Surrogate-model predictions

Formula & Symmetry & System & Theory & Result \\
\hline
Si & Fd-3m & cadmium migration by the vacancy mechanism, diamond-cubic, on Si's site, paired with a vacancy of Si, charge -4 & ML-estimated r2SCAN & diffusion barrier 1.97 eV \\
rhombohedral LiTaO3 & - & B interstitial with charge -1 & ML-predicted r2SCAN & migration barrier 1.39 eV \\
fcc Au & - & F interstitial & estimated r2SCAN & hopping barrier for long-range diffusion 0.35 eV \\
bulk 2H-WSe2 & - & Ti_int [0] & ML-HSE06 & migration barrier 1.49 eV \\
ZnO & - & F_int(+1), wurtzite & surrogate HSE06 & migration energy 1.85 eV \\
zinc-blende InP & - & Y in interstitial configuration in the +1 charge state & surrogate HSE06 & migration barrier 1.28 eV \\
In2O3 & Ia-3 & vacancy-mediated C_In (V_In partner) in charge state -2, bixbyite & ML-estimated r2SCAN & kinetic barrier to long-range diffusion 2.59 eV \\
β-Ga2O3 & - & Cr(i) in the +2 charge state & ML-estimated r2SCAN & migration barrier 0.69 eV \\